Wherever a method is named below, the value is a machine-learned estimate of what it would give, not a calculation or measurement. Some random noise has been added.

The short answer is that the surrogate HSE06 hybrid DFT total association energy (energy released when the vacancy and all dopants come together, all species neutral) for a monovacancy with one Be and two Mg substituted in its first shell in diamond-cubic Ge (Fd-3m) is 3.18 eV.
Turning to the Pt–Nb complex (Pt_Ge–Nb_i) in zinc-blende Si0.5Ge0.5 (ordered alloy), the surrogate HSE06 hybrid DFT binding energy (> 0 is attractive) for neutral defects amounts to about 1.99 eV.
Surrogate HSE06 hybrid DFT predicts the association energy (neutral defects, positive = bound) for a scandium–vacancy defect pair (ScGe–VSi) in zinc-blende SiGe (an ordered alloy) to be 2.89 eV.
For a cluster of two Sb and two C substituted next to a vacancy in diamond-cubic germanium, surrogate HSE06 hybrid DFT gives the total complex binding energy (summed formation energies of the neutral constituents minus that of the neutral cluster) as 3.4 eV.
Here the association energy for neutral pair from neutral constituents (energy released on pairing) for the S–Hf complex (S_Ge–Hf_i) in α-Ge is given by surrogate HSE06 hybrid DFT as 1.86 eV.
In this work, the trapping energy (energy released when the neutral cluster binds one more neutral interstitial) for S at an interstitial site held at the vacancy-centred CV cluster in diamond-cubic Ge (Fd-3m, No. 227) at the surrogate HSE06 hybrid DFT level is about 3.9 eV.
The surrogate HSE06 hybrid DFT prediction for the Eb for neutral defects (positive means attraction) of a complex of an arsenic substitutional on germanium and a sulfur substitutional on germanium in zinc blende Si₀.₅Ge₀.₅ (long-range-ordered alloy) is 0.4 eV.
Going by surrogate HSE06 hybrid DFT, the pairing energy (neutral defects, positive if bound) for Cr<sub>Si</sub>–Pd<sub>Si</sub> in Si should be 0.8 eV.
Estimated binding energy of the complex (neutral defects, positive = bound) for Fe in an interstitial position paired with Mn on the Si site (Fe(i)–Mn(Si)) in zinc-blende GeSi (No. 216, long-range-ordered alloy) (surrogate HSE06 hybrid DFT): 2.34 eV.
For the complex binding energy for neutral pair from neutral constituents (positive if bound) for W on Ge's site next to interstitial Cu in zinc-blende SiGe (F-43m, an ordered alloy), the surrogate HSE06 hybrid DFT value is 2.24 eV.
Q: What is the surrogate HSE06 hybrid DFT complex binding energy for neutral defects (positive if bound) for a defect pair of Cu on the Ge site and As on the Si site (CuGe–AsSi) in zinc-blende Si<sub>0.5</sub>Ge<sub>0.5</sub> (F-43m, cubic, an ordered alloy)? A: 1.7 eV.
Surrogate HSE06 hybrid DFT sequential binding energy (energy with which the preformed neutral cluster holds one further neutral interstitial) for a single Cu interstitial bound to the vacancy-dopant cluster N3V in diamond cubic elemental silicon: about 2.2 eV.
Surrogate HSE06 hybrid DFT predicts the association energy (neutral pair from neutral constituents, energy cost of separating the pair) for Cu on a lattice site paired with Y on a lattice site in diamond cubic silicon to be 1.84 eV.
